Estimates for ideal, clean interfaces

Calculations on Pm-3m PrHg(111) on Fm-3m Au(111) with surrogate r2SCAN+rVV10 yield a work of separation per unit area of 2.55 J/m2.

Calculations on TiAl3 (001) deposited on NbSb2 (20-1) with surrogate r2SCAN+rVV10 yield a work of separation per unit area of 2.44 J/m2.

With surrogate r2SCAN+rVV10, we obtain for Ni2In3 (01-11) deposited on MoGe2 (001) a work of separation per unit area of 2.59 J/m2.

With surrogate r2SCAN+rVV10, we obtain for Pn-3m SiC2N4(111) on Immm RbO(011) a work of separation per unit area of 0.89 J/m2.

With surrogate r2SCAN+rVV10, we obtain for Pnnm RuAs2(101) on Pna21 ZnCl2(010) a work of separation per unit area of 0.9 J/m2.

Calculations on a Ca (001) coating on Mo2C (111) with surrogate r2SCAN+rVV10 (remark: this method has passed no lab check, and failed one on pairs that react) yield an interface separation energy of 2.25 J/m2.

With surrogate r2SCAN+rVV10, we obtain for Ca2Si (100) deposited on KErTe2 (10-14) a work of separation per unit area of 0.87 J/m2.

Calculations on Pm-3m PrHg(100) on Pnma Ca2Ge(001) with surrogate r2SCAN+rVV10 (remark: this method failed a lab check: work of separation) yield a work of separation per unit area of 1.43 J/m2.